Approximate values from a learned model for possibly hypothetical materials (not simulated directly).

At the ML-r²SCAN+U level, ZrMoO4 (C2/m) (remark: without LO-TO splitting) shows a highest optical phonon frequency at Γ of 771 cm-1.

According to ML-HSE, Hf$_2$CO$_6$ (P4$_2$/mnm) (remark: without LO-TO splitting) has a highest optical phonon frequency at Γ of 1336 cm-1.

At the ML-r²SCAN level, Sr$_6$Ta$_4$Sb$_2$O$_{21}$ (P2$_1$2$_1$2$_1$) (remark: without LO-TO splitting) shows a highest optical phonon frequency at Γ of 884 cm-1.

According to ML-r²SCAN+rVV10, GeS (R-3m) (remark: without LO-TO splitting) has a highest optical phonon frequency at Γ of 352 cm-1.

At the ML-r²SCAN+rVV10 level, Mg$_2$CdSe$_3$ (Cc) (remark: without LO-TO splitting) shows a highest optical phonon frequency at Γ of 299 cm-1.

According to ML-r²SCAN, Ca$_2$Sb$_2$O$_7$ (Cm) (remark: without LO-TO splitting) has a highest optical phonon frequency at Γ of 809 cm-1.

At the ML-r²SCAN level, Ca$_3$YAl$_2$Ge$_2$C$_2$ (Pmc2$_1$) (remark: without LO-TO splitting) shows a highest optical phonon frequency at Γ of 793 cm-1.

At the ML-r²SCAN level, Ge$_2$Ag (P3m1) (remark: without LO-TO splitting) shows a highest optical phonon frequency at Γ of 236 cm-1.

At the ML-r²SCAN+U level, Rb$_2$WF$_7$ (C2/c) (remark: without LO-TO splitting) shows a highest optical phonon frequency at Γ of 662 cm-1.

According to ML-r²SCAN, Na$_2$SrV$_4$O$_{12}$ (P4/nbm) (remark: without LO-TO splitting) has a highest optical phonon frequency at Γ of 997 cm-1.

At the ML-r²SCAN level, Co$_5$Ge$_3$ (P6$_3$/mcm) (remark: without LO-TO splitting) shows a highest optical phonon frequency at Γ of 329 cm-1.

According to ML-r²SCAN, Rb$_3$Al$_2$(VO$_4$)$_3$ (Cmc2$_1$) (remark: without LO-TO splitting) has a highest optical phonon frequency at Γ of 1030 cm-1.

According to ML-HSE, CaTeO$_4$ (C2/m) (remark: without LO-TO splitting) has a highest optical phonon frequency at Γ of 812 cm-1.

According to ML-r²SCAN, HfZr$_3$ (P6/mmm) (remark: without LO-TO splitting) has a highest optical phonon frequency at Γ of 182 cm-1.

At the ML-r²SCAN level, Ba$_3$BN$_3$ (P4/mmm) (remark: without LO-TO splitting) shows a highest optical phonon frequency at Γ of 1653 cm-1.

At the ML-r²SCAN level, Cs2Pb(IO3)6 (R-3) (remark: without LO-TO splitting) shows a highest optical phonon frequency at Γ of 823 cm-1.

At the ML-r²SCAN level, NaLiBe3O4 (P-1) (remark: without LO-TO splitting) shows a highest optical phonon frequency at Γ of 998 cm-1.

According to ML-HSEsol, V4Ge3S9I9Br4 (Fmmm) (remark: without LO-TO splitting) has a highest optical phonon frequency at Γ of 511 cm-1.

According to ML-r²SCAN, Ba12Br5F19 (P-62m) (remark: without LO-TO splitting) has a highest optical phonon frequency at Γ of 329 cm-1.

At the ML-r²SCAN+rVV10 level, InGa$_3$S$_5$ (C2) (remark: without LO-TO splitting) shows a highest optical phonon frequency at Γ of 398 cm-1.

At the ML-r²SCAN+rVV10 level, Cu$_2$Ga$_2$Te$_3$S (C2) (remark: without LO-TO splitting) shows a highest optical phonon frequency at Γ of 311 cm-1.

According to ML-r²SCAN+rVV10, BaGaAlS$_4$ (Fddd) (remark: without LO-TO splitting) has a highest optical phonon frequency at Γ of 489 cm-1.

At the ML-r²SCAN+U level, monoclinic TiGdCdNO6 (P2_1) (remark: without LO-TO splitting) shows a highest optical phonon frequency at Γ of 1193 cm-1.

According to ML-r²SCAN, Ca$_6$La$_3$Ga$_2$Au$_4$ (P4/mmm) (remark: without LO-TO splitting) has a highest optical phonon frequency at Γ of 189 cm-1.